crystal  symmetry  case  theory  remark  result
Rb2LiSbS4  Fddd, orthorhombic  -  ML-r2SCAN+rVV10  -  hole effective mass mp* 2.22 m_e
Sr2Al2HfO7  P-421m  -  ML-r2SCAN meta-GGA  -  static dielectric constant ε0 10.2
BaSrGePbSe4  P4/nmm, tetragonal  -  ML-r2SCAN+rVV10  -  hole effective mass mp* 0.238 m_e
NaZn2F5  Imma, orthorhombic  -  ML-r2SCAN and HSE06  -  static dielectric constant ε0 8.0
strontium molybdate(VI) (SrMoO4)  I4_1/a, tetragonal  (211) surface  an ML model of the study of adsorption in HSE06+D4 (starting from r2SCAN+rVV10's structures)  -  ΔE_O* (HSE06+D4) 3.18 eV
NdThB2CN3  R32  -  ML-r2SCANh  4f levels left out  predicted bandgap energy 1.73 eV
Ta4Co5As5  I-4, tetragonal  silicon-on-arsenic substitution (SiAs)  ML-DD-RSH-CAM  further charges may be stable  charge-state transition level (0/-) referenced to the VBM 1.01 eV
Pm-3n Nb3Au(111) on P-3m1 BaMg2P2(10-11), fit 4  -  -  ML-r2SCAN+rVV10 with HSE06 band edges  this method failed a lab check  Ec − EF at the interface 0.19 eV